Learned estimates of DFT results for real and hypothetical materials

- ScCr4Al8(111) [I4/mmm, tetragonal]: ML-r2SCAN meta-GGA vacuum work function 4.20 eV
- Rb5Te8 [Pmmn], (021) surface: ML-r2SCAN meta-GGA vacuum work function 3.93 eV
- SrSn2(010) [Cmmm, orthorhombic]: ML-r2SCAN meta-GGA vacuum work function 3.14 eV
- Eu2Ge(001) [Pnma, orthorhombic]: ML-r²SCAN+rVV10 vacuum work function 2.53 eV
- Nd2GaSe(010) [Cmcm, orthorhombic]: ML-r²SCAN+rVV10 vacuum work function 3.03 eV
- ScTa2N3 [P63/mmc], (10-13) surface: ML-r2SCAN meta-GGA vacuum work function 3.55 eV
- Mg2YRhO6(110) [Fm-3m, cubic]: ML-r2SCAN meta-GGA vacuum work function 5.48 eV
- HfTaAu(211) [P4/nmm, tetragonal]: ML-r2SCAN meta-GGA vacuum work function 3.96 eV
- Dy3Ir7B2(0001) [R-3m, rhombohedral]: ML-r2SCAN meta-GGA vacuum work function 3.15 eV
- LaScGa2Al2(0001) [P-3m1, trigonal]: ML-r2SCAN meta-GGA vacuum work function 2.49 eV
- Sc2Ti2Ga3Ru3 [Cmme], (010) surface: ML-r2SCAN meta-GGA vacuum work function 3.71 eV
- TaSbS2 [P63/mmc], (10-12) surface: ML-r²SCAN+rVV10 vacuum work function 4.70 eV